A fitted model's guesses:

- FeCrMoO6 (P42nm, no. 102): ML-r2SCAN+U and HSE06 magnitude of d_h 1.37 pC/N